Calculated results with some random noise added

We ran approximate DFT-r2SCAN on Be_i migration in anatase titanium dioxide (q = +2) and found that its migration barrier (in all three dimensions) is 1 eV.